# Approximate values from a learned model for materials that may not exist

According to ML-r2SCAN meta-GGA, CdS(10-10) contacted by IrO2 has an energy per unit interface area of 0.26 J/m2.

According to ML-HSE06 hybrid DFT, H_i in vanadium pentoxide (Pnma) (remark: further charges may be stable) has a (0/+1) CTL above the VBM of 2.62 eV.